These calculated values have been blurred a little, so none is exact

monoclinic HfO2, In on Hf's site next to Ta on Hf's site | approximate HSE06 | complex binding energy for total charge +1: -0.32 eV
GaAs (space group F-43m), substitutional Ca on the Ga sublattice diffusing with a Ga vacancy [-4], zinc-blende | approximate r2SCAN (remark: The guest and the vacancy have formal charges of one sign, so they may repel, and be kept together only by the definition; The r2SCAN search in 216 sites also met a path whose top is at only about 1.9 eV; The lowest form's or the saddle's largest moves, in the smaller cell and then in HSE06, add up to over 0.8 Å, so HSE06's value is less sure) | long-range migration barrier (in all three dimensions): 2.13 eV